Surrogate-model predictions

Pt (111) on ZrSi₂ (001) (C49 type); estimated r2SCAN+rVV10 (remark: this method has passed no lab check, and failed one on pairs that react); W_sep 4.6 J/m^2
Pt₃Si (101̄) deposited on Hf₃AlN (010); estimated r2SCAN+rVV10; W_sep 5.6 J/m^2
KNdTe₂ (101̄4) deposited on SrHBr (001); estimated r2SCAN+rVV10; W_sep 0.3 J/m^2
Pnma GaO2H(100) on R-3m RbDyO2(10-14); estimated r2SCAN+rVV10; W_sep 0.9 J/m^2
Ti (0001) deposited on ScSi (001); estimated r2SCAN+rVV10; W_sep 3.3 J/m^2
CuGaSe₂ (110) deposited on BaSrTi₂O₆ (100) [perovskite (110)]; estimated r2SCAN+rVV10; W_sep 0.8 J/m^2
ThTe (110) deposited on HfGeTe₄ (010); estimated r2SCAN+rVV10 (remark: this method failed a lab check: work of separation); W_sep 0.9 J/m^2
Sb (0001) on TaB (111) (CrB type); estimated r2SCAN+rVV10 (remark: this method has passed no lab check, and failed one on pairs that react); W_sep 1.5 J/m^2
YH₂ (111) deposited on Ti₃Al (101̄0); estimated r2SCAN+rVV10; W_sep 2.2 J/m^2
Zr₅Si₃ (101̄0) deposited on Sr₂ZnN₂ (001); estimated r2SCAN+rVV10 (remark: this method failed a lab check: work of separation); W_sep 2.4 J/m^2
NbGe₂ (0001) deposited on Sr (0001); estimated r2SCAN+rVV10; W_sep 1.9 J/m^2
ZrGe (010) deposited on YTaO₄ (001); estimated r2SCAN+rVV10 (remark: this method failed a lab check: work of separation); W_sep 1.5 J/m^2
YbSi₂ (101̄1) deposited on SrCN₂ (011̄2); estimated r2SCAN+rVV10 (remark: this method failed a lab check: work of separation); W_sep 1 J/m^2
Nb₂Se₉ (001) deposited on AlInP₂ (112) [zincblende (110)]; estimated r2SCAN+rVV10; W_sep 0.4 J/m^2
PdTe (0001) deposited on GeSe (001); estimated r2SCAN+rVV10 (remark: this method failed a lab check: work of separation); W_sep 0.9 J/m^2
Nb₃S₄ (112̄0) deposited on SrTe (100); estimated r2SCAN+rVV10 (remark: this method failed a lab check: work of separation); W_sep 0.4 J/m^2
P63/mmc Ti2AlC(0001) on Fm-3m Co2MnSi(110); estimated r2SCAN+rVV10; W_sep 4.7 J/m^2
Co(0001) on Pd2Si(0001) (Fe2P structure); estimated r2SCAN+rVV10 (remark: this method has passed no lab check, and failed one on pairs that react); W_sep 3.3 J/m^2
ErAs (100) deposited on LaPt₂ (100); estimated r2SCAN+rVV10; W_sep 2 J/m^2
LiI (100) deposited on hexagonal BN (0001); estimated r2SCAN+rVV10; W_sep 0.2 J/m^2
Hf₂Te (100) deposited on CdCl₂ (0001); estimated r2SCAN+rVV10 (remark: this method failed a lab check: work of separation); W_sep 0.4 J/m^2
YGe₃ (010) deposited on LaMg₃ (110); estimated r2SCAN+rVV10; W_sep 2.3 J/m^2
Nb₂Se₃ (101̄) deposited on LaMg₂ (110); estimated r2SCAN+rVV10; W_sep 1.7 J/m^2
TbHg (110) deposited on ZrB₂ (112̄0); estimated r2SCAN+rVV10; W_sep 3.2 J/m^2
AlTaO₄ (010) deposited on Ca₂Si (100); estimated r2SCAN+rVV10; W_sep 1.3 J/m^2
LaCu₂ (101̄1) deposited on SrHBr (001); estimated r2SCAN+rVV10 (remark: this method failed a lab check: work of separation); W_sep 0.3 J/m^2
HoMg (100) deposited on Co₂Si (001); estimated r2SCAN+rVV10; W_sep 3.6 J/m^2
TaB₂ (0001) deposited on Ge₂ON₂ (010); estimated r2SCAN+rVV10 (remark: this method failed a lab check: work of separation); W_sep 3.8 J/m^2
Pnma SrRuO3(010) on Pca21 Bi2MoO6(110); estimated r2SCAN+rVV10 (remark: this method failed a lab check: work of separation); W_sep 1.3 J/m^2
NbIr₃ (111) deposited on FePt (001); estimated r2SCAN+rVV10; W_sep 5 J/m^2
P-3m1 Ta2C(10-10) on Fm-3m PbS(110); estimated r2SCAN+rVV10 (remark: this method failed a lab check: work of separation); W_sep 2.5 J/m^2
MgAu (100) deposited on Th (111); estimated r2SCAN+rVV10; W_sep 2.7 J/m^2